Estimated by a model fitted to DFT

quartz-type GeO2, F at an O site next to a N interstitial by estimated HSE06 -> binding energy (positive if they attract) (Fermi level at mid-gap) 1.88 eV
bixbyite In2O3, S on O's site next to Sn on In's site by surrogate HSE06 -> binding energy (positive if they attract) (Fermi level at mid-gap) -0.5 eV
hexagonal La2O3, one Cr atom in an interstitial position next to a single H interstitial by ML-predicted HSE06 -> binding energy (positive if they attract) (Cr_i(0) + H_i(+1) → Cr_i–H_i(+1)) 0.81 eV
Si-I, Al substituting for Si beside Ag at a Si site by estimated HSE06 -> E_B (neutral) 1.37 eV
2H-AlN, Sr on the Al sublattice and Zr substituting for Al on neighbouring sites by ML-HSE06 -> binding energy (positive if they attract) (Sr_Al(-1) + Zr_Al(+1) → Sr_Al–Zr_Al(0)) 0.65 eV
Ge-I, As on Ge's site next to interstitial Cl by ML-estimated HSE06 -> binding energy of the neutral pair 0.62 eV
4H-SiC, single Sr atom replacing C as a nearest neighbour of Ge occupying one Si site by estimated HSE06 -> binding energy (positive if they attract) (Ge_Si(0) + Sr_C(+4) → Ge_Si–Sr_C(+4)) 0.27 eV
ferroelectric orthorhombic HfO2, vacancy on the O sublattice adjacent to Na on the Hf sublattice by ML-HSE06 -> binding energy (positive if they attract) (Na_Hf(-3) + v_O(+1) → Na_Hf–v_O(-2)) 1.42 eV
rutile SnO2, Fe-on-Sn substitution with the Fe-on-Sn substitution as its nearest neighbour by ML-HSE06 -> binding energy with the Fermi level at the conduction band's bottom 0.24 eV
monoclinic ZrO2 [P21/c], complex of an Al_Zr substitution and a Zr vacancy by ML-estimated HSE06 -> binding energy (positive if they attract) (Al_Zr(-1) + v_Zr(-2) → Al_Zr–v_Zr(-3)) 0.7 eV
wurtzite GaN [P63mc], complex of Ti substituting for Ga and substitutional C on the N site at nearest-neighbour separation by ML-HSE06 -> binding energy (positive if they attract) (Fermi level at mid-gap) 0.75 eV
theta-Al2O3 [C2/m], nearest-neighbor pair of S at an O site and Ca on the Al site by estimated HSE06 -> complex binding energy, Ca_Al(+1) + S_O(+3) → Ca_Al–S_O(+4) 3.06 eV